Predictions of a model fitted to DFT for known or invented materials (not calculations):

tetragonal LiAsTe2 (P42)
functional: ML-r2SCAN
ΔEf: -0.4 eV per atom

orthorhombic Ca2BiFeO5 (Cmc21)
functional: ML-r2SCAN+U
ΔEf: -2.3 eV per atom

orthorhombic BeCo2B2 (Pnma)
functional: ML-r2SCAN
ΔEf: -0.2 eV per atom

TiReSi (Pmm2)
functional: ML-r2SCAN+rVV10
ΔEf: -0.7 eV per atom

tetragonal Tc2Fe3Sn (I41/amd)
functional: ML-r2SCAN
ΔEf: 0.2 eV per atom

orthorhombic NiHfO3 (Amm2)
functional: ML-HSE06
ΔEf: -2.6 eV per atom

ScHf3TaC5 (R-3m)
functional: ML-r2SCAN
ΔEf: -1.0 eV per atom

tetragonal CaZrCoCu6Si2Sn (P4/mmm)
functional: ML-r2SCAN+rVV10
ΔEf: -0.2 eV per atom

trigonal Ca8Ti8Si7SeO48 (P312)
functional: ML-r2SCANh
ΔEf: -2.9 eV per atom

tetragonal Hf3Nb3ZnFe8Au2 (P4mm)
functional: ML-r2SCAN
ΔEf: -0.1 eV per atom

Sc2Ir9B6 (P6/mmm)
functional: ML-r2SCAN
ΔEf: -0.6 eV per atom

PaFe3RhB (P6/mmm)
functional: ML-r2SCAN
ΔEf: -0.3 eV per atom

triclinic V5GaSe (P1)
functional: ML-r2SCAN
ΔEf: -0.3 eV per atom

triclinic BaGdNbSiN10 (P-1)
functional: ML-r2SCAN+rVV10
ΔEf: -0.8 eV per atom

rhombohedral La2SbP (R-3m)
functional: ML-r2SCAN+rVV10
ΔEf: -1.7 eV per atom

orthorhombic BaVO4 (Pnma)
functional: ML-r2SCAN+rVV10
ΔEf: -2.7 eV per atom

orthorhombic Ba4SrCu3O14 (Ima2)
functional: ML-r2SCAN+rVV10
ΔEf: -1.6 eV per atom

monoclinic Ba2As2RuPtF2 (P2/m)
functional: ML-r2SCAN
ΔEf: -2.1 eV per atom

orthorhombic Tl3AlO6 (Cmc21)
functional: ML-r2SCAN+rVV10
ΔEf: -1.4 eV per atom

tetragonal MgNi2P2 (I4/mmm)
functional: ML-r2SCAN
ΔEf: -0.6 eV per atom

orthorhombic Ba3NbAs4 (Pnma)
functional: ML-r2SCAN+rVV10
ΔEf: -1.1 eV per atom

hexagonal TaReSi (P-62m)
functional: ML-r2SCAN+rVV10
ΔEf: -0.5 eV per atom

rhombohedral MgHf3Ni8 (R3m)
functional: ML-r2SCAN
ΔEf: -0.4 eV per atom

rhombohedral ScSnMo (R3m)
functional: ML-r2SCAN+rVV10
ΔEf: -0.2 eV per atom